{"formula": "Pt2Cu6Mg5Hf2La6", "sg": "#127", "xc": "ML-r²SCAN", "formation energy [eV/atom]": -0.3}
{"formula": "In7Al11MgLaSr14", "sg": "#132", "xc": "ML-r²SCAN", "formation energy [eV/atom]": -0.4}